the single-layer BiOCl/NiSi2(111) interface was studied in ML-r2SCAN+rVV10, where its ideal work of separation (unrelaxed) equals 0.25 J m-2.